Calculated results with some random noise added

diamond cubic elemental silicon, pair made of bismuth at a substitutional site and bismuth at a substitutional site by approximate HSE06 → binding energy (energy cost of separating the pair) for (Bi_Si-Bi_Si)⁺¹ from Bi_Si⁰ + Bi_Si⁺¹ 0.02 eV
ordered Hf₀.₅Zr₀.₅O₂ (space group Pc), pair made of strontium incorporated on the hafnium sublattice and strontium incorporated on the hafnium sublattice, ordered alloy by approximate HSE06 (remark: the host may rearrange around Sr_Hf–Sr_Hf(0)) → binding energy (energy cost of separating the pair) for (Sr_Hf-Sr_Hf)⁰ from Sr_Hf⁰ + Sr_Hf⁰ 0.51 eV
HfO2 (space group Pca21), Si on Hf's site next to a vacancy of O by approximate HSE06 → binding energy (energy cost of separating the pair) for neutral pair from neutral constituents 0.45 eV
monoclinic ZrO2 (space group P21/c), La on Zr's site next to Y on Zr's site by approximate HSE06 (remark: the host may rearrange around La_Zr–Y_Zr(+2); the host may rearrange around La_Zr(+2); the host may rearrange around Y_Zr(+1)) → binding energy (energy cost of separating the pair) for Fermi level at the host's own trapped hole's level 0.37 eV
hexagonal gallium mononitride, pair made of carbon incorporated on the nitrogen sublattice and the gallium self-interstitial by approximate HSE06 → binding energy (energy cost of separating the pair) for (C_N-Gaᵢ)⁰ from C_N⁻¹ + Gaᵢ⁺¹ 1 eV
Si2N2O (space group Cmc21), F on O's site next to N on O's site by approximate HSE06 → binding energy (energy cost of separating the pair) for EF = Ev + Eg/2 1.13 eV
alpha-quartz silicon(IV) oxide (space group P3₂21), pair made of tin incorporated on the silicon sublattice and fluorine at an interstitial site by approximate HSE06 (remark: Sn_Si–F_i can rearrange into a lower defect; F_i can rearrange into a lower defect) → binding energy (energy cost of separating the pair) for (Sn_Si-Fᵢ)⁻¹ from Sn_Si⁰ + Fᵢ⁻¹ 0.95 eV
wurtzite aluminium nitride (space group P6₃mc), pair made of titanium incorporated on the aluminum sublattice and zinc incorporated on the aluminum sublattice by approximate HSE06 → binding energy (energy cost of separating the pair) for n-type limit, EF = Ec -0.31 eV